- tetragonal MgSnTeO6 [#102]: ML-r2SCAN+rVV10 elastic shear modulus 101 GPa